Estimates from a network trained on simulations for real and hypothetical materials (not simulated directly)

ML-r²SCAN gives Ca5Ni (Pnma, No. 62) an average acoustic velocity of 2.58 km/s.